Properties predicted by machine learning for materials that may not exist (not first-principles results).

Within ML-r²SCAN+rVV10 and r²SCAN, BiSCl [P6_3mc] is found to have a max. coupling kt² of 3.26 %.
ZnHf3Ir2 [P4/mmm] was studied in ML-r²SCAN, where its width of the hyperbolic region equals 0.000 eV.
Within ML-r²SCAN, CaAuPt [Imm2] is found to have a best-axis ρλ of 16.4 ×10⁻¹⁶ Ω m².
CaK2HfF8 [Pmmm] was studied in ML-r²SCAN, where its predicted derivative of the smallest direct gap with respect to ln V equals -1.70 eV.
MgCu4As2 [P4_2/mnm] was studied in ML-r²SCAN, where its bulk modulus equals 103 GPa.
Within ML-r²SCAN, La6MgRu2 [C2/m] is found to have a universal anisotropy factor A_U of 0.69.
Within ML-r²SCAN+rVV10 and r²SCAN, Ca4Sb2O [I4/mmm] is found to have a ν of the strongest IR band of 319 cm^-1.
La6MoO12 [R-3] was studied in ML-r²SCAN, where its lattice vibrational free energy at 50 K equals 52.8 meV atom⁻¹.
Within ML-r²SCAN, BaBiO2Br [Pm] is found to have a gap to the next-higher conduction band of 0.73 eV.
Within ML-r²SCAN with spin–orbit coupling, Ba2TeSe [R3m] is found to have a coefficient α of the linear-in-k spin splitting in the conduction band of 0.0828 eV Å.
Within ML-r²SCAN, WSn [Cmcm] is found to have a phonon band center of 137 cm^-1.
Ra2SrMoO6 [R-3] (at 300 K) was studied in ML-r²SCAN+U, where its phononic thermal diffusivity equals 0.50 mm²/s.
Within ML-r²SCAN, Ca2LaSc9Zn36 [P4/mmm] is found to have a visible light transmittance of a 10 nm film of 24.1 %.
Within ML-r²SCAN+rVV10, a P2_13 ZrOS(100)/P6_3/mmc Sc2O2S(0001) stack is found to have a dipole potential step across the interface of 0.13 eV.
Within ML-r²SCAN+rVV10, CaGeSb2 [I4/mcm] is found to have a reflectance at 450 nm of 52.8 %.
Within ML-r²SCAN, LaNiMn4Si2 [R-3m] is found to have an ε_2 at 0.75 eV excluding the intraband (Drude) term of 38.5.